Approximate values: calculated results with some random noise added.

For a system consisting of the silicon/SiGe (43.75% Ge) heterojunction on Si(001), the approximate HSE06 + SOC ΔEc (Si0.5625Ge0.4375 relative to Si) is about -0.14 eV.
Property: ΔEc (In0.625Al0.375As0.8125Sb0.1875 relative to AlSb); system: AlSb/In0.625Al0.375As0.8125Sb0.1875 on InAs(110); approximate HSE06 + SOC value: about -0.90 eV.
[approximate HSE06 + SOC] The ΔEc (Si0.90625Sn0.09375 relative to Si0.5Ge0.5) for the SiGe (50% Ge)/SiSn (9.375% Sn) heterojunction on Si0.5Ge0.5(001) is -0.16 eV.
The approximate dielectric-dependent hybrid + SOC ΔEc (La0.5Bi0.5InO3 relative to SrZrO3) for the strontium zirconate/La0.5Bi0.5InO3 heterojunction on KTaO3(001) (remark: this method failed a lab check: barrier for electrons) is -0.6 eV.
Modelling GaP0.375Sb0.625/CdS0.75Se0.25 on InP(110) (remark: this method failed a lab check: barrier for electrons) with approximate HSE06 + SOC, one finds that the ΔEc (CdS0.75Se0.25 relative to GaP0.375Sb0.625) is -0.51 eV.
Going by approximate HSE06 + SOC, the ΔEc (Al0.375Ga0.625As0.5625P0.4375 relative to Si0.125Ge0.875) for the SiGe (87.5% Ge)/Al0.375Ga0.625As0.5625P0.4375 heterojunction on Ge(110) (remark: this method failed a lab check: barrier for electrons) should be 0.04 eV.
We consider the β-Al1.25In0.5Ga0.25O3/β-(Al0.25Ga0.75)2O3 heterojunction on β-Ga2O3(−201), for which the approximate dielectric-dependent hybrid + SOC ΔEc (β-Al0.5Ga1.5O3 relative to β-Al1.25In0.5Ga0.25O3) is -0.36 eV.
Result for In0.3125Al0.125Ga0.5625As0.25P0.75/GaAs0.9375P0.0625 on GaAs(001), approximate HSE06 + SOC level, ΔEc (GaAs0.9375P0.0625 relative to In0.3125Al0.125Ga0.5625As0.25P0.75): about -0.02 eV.
Question: For the lead hafnate/Ba0.5Sr0.5HfO3 heterojunction on Ba0.5Sr0.5HfO3(001) (remark: this method failed a lab check: barrier for electrons), what is the ΔEc (Ba0.5Sr0.5HfO3 relative to PbHfO3) in approximate dielectric-dependent hybrid + SOC? Answer: about 1.66 eV.
For the SiSn (9.375% Sn)/SiGe (53.125% Ge) heterojunction on Si0.75Ge0.25(110), the ΔEc (Si0.46875Ge0.53125 relative to Si0.90625Sn0.09375) expected from approximate HSE06 + SOC is about 0.03 eV.
The approximate HSE06 + SOC ΔEc (Hg0.125Mg0.875Se relative to MgS0.5Se0.5) for MgS0.5Se0.5/Hg0.125Mg0.875Se on InP(001) is -0.9 eV.
Question: For the germanium/SiGe (87.5% Ge) heterojunction on Ge(110), what is the ΔEc (Si0.125Ge0.875 relative to Ge) in approximate HSE06 + SOC? Answer: about -0.02 eV.
The approximate HSE06 + SOC result for the ΔEc (Al0.9375Ga0.0625As relative to Al0.0625Ga0.9375As) of Al0.0625Ga0.9375As/Al0.9375Ga0.0625As on GaAs(110) is 0.25 eV.
System: the In0.9375Al0.0625As0.5P0.5/In0.8125Al0.1875As0.75P0.25 heterojunction on In0.5625Al0.4375As(001); functional: approximate HSE06 + SOC; ΔEc (In0.8125Al0.1875As0.75P0.25 relative to In0.9375Al0.0625As0.5P0.5): about 0.2 eV.
Note on AlAs/In0.1875Al0.8125P on AlAs(001): ΔEc (In0.1875Al0.8125P relative to AlAs) with approximate HSE06 + SOC is -0.1 eV.
For the ΔEc (Ca0.5Pb0.5TiO3 relative to BiAl0.5Sc0.5O3) of the BiAl0.5Sc0.5O3/Ca0.5Pb0.5TiO3 heterojunction on LaAlO3(001) (remark: this method failed a lab check: barrier for electrons), approximate dielectric-dependent hybrid + SOC yields -0.53 eV.
At the approximate HSE06 + SOC level, the ΔEc (In0.0625Al0.9375N relative to Al0.5Ga0.5N) for Al0.5Ga0.5N/In0.0625Al0.9375N on AlN(10−10) is about 0.60 eV.
